## Al₂Se₂Te₂Zn (space group C2, no. 5)
ML-HSE06 results
estimated bandgap: 2.60 eV